# A fitted model's guesses for real and hypothetical materials

[ML-r2SCAN] CsCd(SCN)3 (P21/c, No. 14): highest polar longitudinal frequency = 2296 cm-1
[ML-r2SCAN+rVV10 and r2SCAN] yttrium(III) telluride (R-3, No. 148): highest polar longitudinal frequency = 207 cm-1
[ML-r2SCAN+rVV10 and r2SCAN] C5H8N2S (Cmcm, No. 63): highest polar longitudinal frequency = 3298 cm-1
[ML-r2SCAN] Ga4GeTe4 (Pa-3): highest polar longitudinal frequency = 247 cm-1
[ML-r2SCAN+rVV10 and r2SCAN] Sr2SiS4 (Pnma, No. 62): highest polar longitudinal frequency = 570 cm-1
[ML-r2SCAN+U and HSE06] RbAg2FeF8 (P-1, No. 2): highest polar longitudinal frequency = 583 cm-1
[ML-r2SCAN] Na4CdP2 (C2, No. 5): highest polar longitudinal frequency = 334 cm-1
[ML-r2SCAN+rVV10 and r2SCAN] Al2Ga4Se10S5 (P1): highest polar longitudinal frequency = 464 cm-1
[ML-r2SCAN and r2SCAN+rVV10] Rb2TlSb (P21/m): highest polar longitudinal frequency = 137 cm-1
[ML-r2SCAN] Ag3VS4 (Pmn21, No. 31): highest polar longitudinal frequency = 460 cm-1
[ML-r2SCAN+rVV10 and r2SCAN] Ca2BiInS5 (Cmc21, No. 36): highest polar longitudinal frequency = 365 cm-1
[ML-r2SCAN] Sr2TaN3 (Cmc21): highest polar longitudinal frequency = 866 cm-1
[ML-r2SCAN and HSE06] lithium cuprate (C2/m, No. 12): highest polar longitudinal frequency = 721 cm-1
[ML-r2SCAN] MgBe3Se4 (P-4m2, No. 115): highest polar longitudinal frequency = 559 cm-1
[ML-r2SCAN+U and HSE06] double perovskite Sm2NiMnO6: highest polar longitudinal frequency = 679 cm-1
[ML-r2SCAN] MgTeO4 (Pnma): highest polar longitudinal frequency = 856 cm-1
[ML-r2SCAN] Am2PCl3 (Ibam): highest polar longitudinal frequency = 354 cm-1
[ML-r2SCAN] TbPtSb (F-43m, No. 216): highest polar longitudinal frequency = 159 cm-1
[ML-r2SCAN] La2SiO4Se (Pbcm, No. 57): highest polar longitudinal frequency = 984 cm-1
[ML-PBEsol+U] Hg2Mn2TeF6 (Fd-3m, No. 227): highest polar longitudinal frequency = 399 cm-1
[ML-r2SCAN] C14H19NO2 (P21, No. 4): highest polar longitudinal frequency = 3343 cm-1
[ML-r2SCAN and r2SCAN+rVV10] YMoO3(NO3) (Cmce, No. 64): highest polar longitudinal frequency = 1502 cm-1
[ML-r2SCAN] Li3NO4 (C2/c, No. 15): highest polar longitudinal frequency = 1395 cm-1
[ML-r2SCAN+U and HSE06] AgCoMo2O8 (C2/m): highest polar longitudinal frequency = 992 cm-1